Estimates, from a fitted model

For each compound: ML-estimated elastic constant c13 [GPa]; ML-estimated Debye θ [kelvin]; ML-estimated volume per atom [Å³]; ML-estimated highest phonon frequency [cm⁻¹]
Co2LuSi2 = 100 420 14.3 460
tetragonal LiSi2 (No. 139) = 34 530 16.7 480
Si2H = 15 410 17.7 1600
ordered K0.25Li0.75 = 6.4 210 32 290
Pt7Pd7In3Pr6 = 90 210 19.6 210
CaTi2 = 32 320 24 250
Nb2ScB2C = 110 660 11.9 800
Sc2Ca = 24 300 30 210